strontium magnesium nitride (SrMg2N2) [P-3m1, #164], Li_Mg, at the allowed chemical potentials that minimize its formation energy / ML-r2SCAN with HSE06 band edges (remark: further charges may be stable) / defect formation energy at mid-gap: 0.51 eV
manganese cobalt boride (Mn2Co21B6) [Fm-3m, #225], (111)-oriented surface / ML-r2SCAN / electron work function: 4.54 eV
intermetallic DyFe3Ca9 [C2/m, #12] / ML-r2SCAN / Drude plasma energy ħΩ_p: 1.85 eV
Pr3Si2O8Cl [C2/c, #15] / ML-r2SCAN / bulk modulus K: 114 GPa